a film of triclinic CaGe2O5(100) on tetragonal HgCdTe2(001) [zincblende (100)] was studied in ML-r²SCAN+rVV10, where its interface dipole equals 0.3 eV.
a film of rhombohedral MgB9N(10-11) on tetragonal Cu2HgGeS4(001) was studied in ML-r²SCAN+rVV10, where its interface dipole equals 0.0 eV.